These calculated values have been blurred a little, so none is exact

When an oxygen divacancy (V_O–V_O) in monoclinic zirconium(IV) oxide is calculated with approximate DFT-HSE06 (remark: at or just beyond a band edge in HSE06), the transition level ε(−3/−2) measured from the VBM is 5.74 eV.